Calculated results with some random noise added

Compound & Symmetry & Case & Theory & Remark & Result \\
\hline
diamond cubic Si & Fd-3m & C on Si's site next to interstitial Ni & approximate HSE06 & - & pairing energy (positive if bound) for neutral defects 0.13 eV \\
o-hafnium oxide & Pca2$_1$, orthorhombic & Sc–Sc defect pair (ScHf–ScHf) & approximate HSE06 & the host may rearrange around Sc_Hf–Sc_Hf(+1); the host may rearrange around Sc_Hf(+1) & pairing energy (positive if bound) for Fermi level at the host's own trapped hole's level 0.92 eV \\
HfZrO$_4$ (HZO) & Pc, monoclinic & F–vacancy defect pair (FO–VO), atomically ordered alloy & approximate HSE06 & - & pairing energy (positive if bound) for $\mathrm{F_{O}}^{+1}$ + $\mathrm{Va_{O}}^{0}$ → ($\mathrm{F_{O}}$-$\mathrm{Va_{O}}$)$^{+1}$ 0.37 eV \\
alpha-Al2O3 & R-3c & F on O's site next to N on O's site & approximate HSE06 & - & pairing energy (positive if bound) for $\mathrm{F_{O}}^{+1}$ + $\mathrm{N_{O}}^{-1}$ → ($\mathrm{F_{O}}$-$\mathrm{N_{O}}$)$^{0}$ 0.54 eV \\
baddeleyite (zirconia) & - & C–Ti defect pair (CO–TiZr) & approximate HSE06 & - & pairing energy (positive if bound) for $\mathrm{C_{O}}^{+2}$ + $\mathrm{Ti_{Zr}}^{0}$ → ($\mathrm{C_{O}}$-$\mathrm{Ti_{Zr}}$)$^{+2}$ 1.91 eV \\
InGaZnO$_4$ (IGZO) & P2/m, monoclinic & Si–vacancy defect pair (SiGa–VZn), atomically ordered alloy & approximate HSE06 & - & pairing energy (positive if bound) for $\mathrm{Si_{Ga}}^{+1}$ + $\mathrm{Va_{Zn}}^{-2}$ → ($\mathrm{Si_{Ga}}$-$\mathrm{Va_{Zn}}$)$^{-1}$ 0.99 eV \\
4H-silicon carbide & P6$_3$mc, hexagonal & Mg–vacancy defect pair (MgSi–VSi) & approximate HSE06 & Mg_Si–v_Si(-1) can rearrange into a lower defect; the host may rearrange around Mg_Si–v_Si(-1); Mg_Si–v_Si can rearrange into a lower defect; v_Si can rearrange into a lower defect & pairing energy (positive if bound) for $\mathrm{Mg_{Si}}^{-1}$ + $\mathrm{Va_{Si}}^{0}$ → ($\mathrm{Mg_{Si}}$-$\mathrm{Va_{Si}}$)$^{-1}$ 0.62 eV \\
wurtzite zinc oxide & - & Ag–Sn defect pair (AgZn–SnZn) & approximate HSE06 & - & pairing energy (positive if bound) for Fermi energy at mid-gap 1.28 eV \\
zinc-blende GaAs & F-43m & Ga on As's site next to N on As's site & approximate HSE06 & - & pairing energy (positive if bound) for $\mathrm{Ga_{As}}^{+1}$ + $\mathrm{N_{As}}^{0}$ → ($\mathrm{Ga_{As}}$-$\mathrm{N_{As}}$)$^{+1}$ 0.52 eV \\